Estimates, from a fitted model

Each compound, then its ML-estimated refractive index
Rb2Ge2O3, 2.02
Nd₂MoO₆, 2.09
LiSNa, 1.91
K₂Mg₂Mo₃O₁₂ (P2₁3), 1.72
BaCoAsHO₅, 1.79
LaCo₅ZnO₁₀, 2.57
K₂NiSe₂O₁₄H₁₂, 1.52
Rb₂CuH₄Br₄O₂, 1.71
LiAsH₅NO₄, 1.54
SrHfH₂O₄, 1.82
ZnH₈SN₄, 1.74
EuSi₂Se₂N₂, 2.33
CsAuO₂, 1.87
CaH₂SO₅ (C2/c), 1.57
NaZnCl3(H2O)2, 1.56
K₂Cs₂HgNi₂Cl₁₀, 1.68
NdAg(TeO₄)₂ (P2/c), 1.98
Cd0.8Pb0.2F2, 1.62
BaIr(GeO₃)₃, 1.85
HfNiO11SV2, 1.92
K₂WO₆H₄, 1.58
K₂CaGeO₄, 1.64
Ga₁.₉Mo₀.₁O₃, 1.95